Within ML-RPBE, a (100)-oriented surface of Al₄CuIrSr₂ [#38] is found to have an E_ads(H) from RPBE of -0.54 eV.
Within ML-r2SCAN+U, CaPtB₂O₆ [#148] is found to have an estimated band gap Eg of 2.78 eV.